| formula | symmetry | functional | result |
|---|---|---|---|
| Sb12NbO20 | Pmm2, No. 25 | ML-r²SCAN | direction-averaged coefficient of linear thermal expansion (CLTE) at room temperature 11.8 ppm/°C |
| Sc3Zn4Ge2 | P-62m | ML-r2SCAN, quasi-harmonic to first order | mean linear thermal expansion coefficient at room temperature from r2SCAN 14.1 ppm/°C |
| Nb3S | Pm-3n, No. 223 | ML-r²SCAN | direction-averaged coefficient of linear thermal expansion (CLTE) at room temperature 7.6 ppm/°C |
| Co4Nb9Si | I4/mcm, No. 140 | ML-r2SCAN, quasi-harmonic to first order | mean linear thermal expansion coefficient at room temperature from r2SCAN 7.1 ppm/°C |
| Th2Cs2I7Cl | P31, No. 144 | ML-r2SCAN, quasi-harmonic to first order | mean linear thermal expansion coefficient at room temperature from r2SCAN 24.1 ppm/°C |
| Au2Al5C3 | R-3m, No. 166 | ML-r2SCAN, quasi-harmonic to first order | mean linear thermal expansion coefficient at room temperature from r2SCAN 8.3 ppm/°C |
| Cr2ZnGe | P21/m | ML-r2SCAN, quasi-harmonic to first order | mean linear thermal expansion coefficient at room temperature from r2SCAN 17.5 ppm/°C |
| AgCu2PBr4 | Pca21, No. 29 | ML-r²SCAN | direction-averaged coefficient of linear thermal expansion (CLTE) at room temperature 24.5 ppm/°C |